Estimated by a model fitted to DFT

Compound & Functional & Remark & Work of separation [J m⁻²] \\
\hline
interface between Au(111) and anti-CdI2-structured Ta2C(0001) & ML-estimated r2SCAN+rVV10 & this method has passed no lab check, and failed one on pairs that react & 4.1 \\
I41/amd Mo2N(001)/Pm-3m Mg3NF3(100) interface & ML-estimated r2SCAN+rVV10 & this method failed a lab check: work of separation & 2.4 \\
Im-3m Ra(110)/Ccce AuSn4(001) interface & ML-estimated r2SCAN+rVV10 & - & 1.4 \\
P6422 TaSi2(10-11)/Cmcm TiSi2(021) interface & ML-estimated r2SCAN+rVV10 & - & 2.9 \\
Pnma ZrGe(001) on Pm-3m PrHg(110) & ML-estimated r2SCAN+rVV10 & - & 1.9 \\
Fm-3m Pt(100)/Pnnm PtO2(010) interface & ML-estimated r2SCAN+rVV10 & this method failed a lab check: work of separation & 2.6 \\
P6422 TaSi2(0001)/P21/c As2S3(010) interface & ML-estimated r2SCAN+rVV10 & this method failed a lab check: work of separation & 1.4 \\
interface between Nb(110) and N-ended δ-MoN-structured MoN(11−20) & ML-estimated r2SCAN+rVV10 & this method has passed no lab check, and failed one on pairs that react & 4 \\
Pbcn Mo2C(010)/P63/mmc V2GaC(0001) interface & ML-estimated r2SCAN+rVV10 & - & 5.2 \\
Fm-3m ZrN(100)/Pmn21 Cu2HgSiS4(110) interface & ML-estimated r2SCAN+rVV10 & this method failed a lab check: work of separation & 1.2 \\
Pm-3m ScAl3(111)/P-3m1 Sc2C(0001) interface & ML-estimated r2SCAN+rVV10 & - & 2.7 \\
P-3m1 TiTe2(0001)/Fm-3m Rh2P(111) interface & ML-estimated r2SCAN+rVV10 & - & 1.5 \\
R-3m KPrO2(10-14)/P42/nmc ZrO2(001) interface & ML-estimated r2SCAN+rVV10 & - & 1.1 \\
Pm-3m ScPt(111)/P6/mmm LaGa2(10-11) interface & ML-estimated r2SCAN+rVV10 & - & 2.4 \\
Fm-3m SnTe(100)/Pmmm KAuO2(011) interface & ML-estimated r2SCAN+rVV10 & - & 0.4 \\
P63/mmc NiSb(0001) on Fm-3m HfB12(111) & ML-estimated r2SCAN+rVV10 & - & 3.9 \\
I4/mmm In(110)/Pnma SrCaSn(100) interface & ML-estimated r2SCAN+rVV10 & this method failed a lab check: work of separation & 1.3 \\
P-62m TaN(11-20)/Pnma MgB4(101) interface & ML-estimated r2SCAN+rVV10 & this method failed a lab check: work of separation & 2.3 \\
I41/amd Sn(110)/P213 RhSi(111) interface & ML-estimated r2SCAN+rVV10 & - & 2.4 \\
Fm-3m YSe(100)/I4/mmm Bi2O2Se(103) interface & ML-estimated r2SCAN+rVV10 & this method failed a lab check: work of separation & 1.6 \\
Cmc21 Si2N2O(100)/Fm-3m Ba2MgWO6(111) interface & ML-estimated r2SCAN+rVV10 & - & 1.3 \\
Pm-3m Pd3Sn(111)/C2/m TaTe2(20-1) interface & ML-estimated r2SCAN+rVV10 & - & 1.1 \\
Pm-3n Nb3Au(111)/I41/amd GdVO4(100) interface & ML-estimated r2SCAN+rVV10 & this method failed a lab check: work of separation & 2.3 \\
Fm-3m InTe(111)/P4/nmm BaHBr(001) interface & ML-estimated r2SCAN+rVV10 & this method failed a lab check: work of separation & 0.2 \\
I4/mmm Y2BiO2(001)/Cmcm NiB(110) interface & ML-estimated r2SCAN+rVV10 & - & 3.1 \\
Cmcm Nb2B3(010)/P63/mcm Ti5Si3(10-11) interface & ML-estimated r2SCAN+rVV10 & - & 4.6 \\
Fm-3m PtSn2(110) on Im-3m V(110) & ML-estimated r2SCAN+rVV10 & - & 3.1 \\
Immm Na2PtO2(001)/Fm-3m SnTe(110) interface & ML-estimated r2SCAN+rVV10 & - & 0.5 \\
P63/mmc Ta3AlC2(0001)/R3m MoS2(0001) interface & ML-estimated r2SCAN+rVV10 & this method failed a lab check: work of separation & 2.1 \\
Pm-3m TmAu(100) on P63/mcm Y5Si3(10-10) & ML-estimated r2SCAN+rVV10 & - & 2.9 \\
Pm-3m PrMg(111)/Pm-3m ScPt3(111) interface & ML-estimated r2SCAN+rVV10 & - & 3.3 \\
P4/mmm TaRu(111)/P-3m1 Pd3P2S8(0001) interface & ML-estimated r2SCAN+rVV10 & this method failed a lab check: work of separation & 1.3 \\